Learned estimates of DFT results:

* Cu2MgSeO6 (I4/m), (100) surface: ML-r2SCAN surface energy 0.97 J/m²
* (0001)-oriented Au2V surface (P6/mmm): ML-r2SCAN+rVV10 work function 4.47 eV
* RbVO8P2 (P2_1/c): ML-r2SCAN static relative permittivity 7.3
* bcc copper, dilute Ti impurity: ML-r2SCAN solution energy relative to the elemental solute 0.34 eV
* ordered Mg0.5Zn0.5S (P4_12_12): ML-r2SCAN+rVV10 enthalpy of formation -1.25 eV per atom
* BaZrN2 (P6_3/mmc): ML-r2SCAN enthalpy of formation -1.36 eV per atom
* ScPt3Zn2 (P-3m1): ML-r2SCAN bulk modulus B 174 GPa
* Sn2SB2 (Cmmm), (010) surface: ML-RPBE ΔE_H (RPBE) 0.45 eV
* ruthenium (P6_3/mmc), dilute Sn impurity: ML-r2SCAN solution energy relative to the elemental solute 0.83 eV
* SnSiTe3 (R3), temperature: 300: ML-r2SCAN+rVV10 direction-averaged phonon thermal conductivity of the isotopically pure crystal at room temperature from the Boltzmann transport equation with r2SCAN 0.78 W/(m·K)
* Pd2Eu2K2F11 (C2): ML-r2SCAN predicted band-gap energy 0.00 eV
* BaAl2O4(0001) [P6_322] covered by Ag(100) [Fm-3m]: ML-r2SCAN+rVV10 (remark: this method failed a lab check) separation work 0.95 J/m²